melt-quenched amorphous Si₂₈.₇Mg₁₃.₅O₃₁.₂N₂₆.₆ by ML-r²SCAN with HSE06's shift (remark: a learned potential made the glass; this method failed a lab check) → estimated optical band gap E_g from the Tauc plot 5.08 eV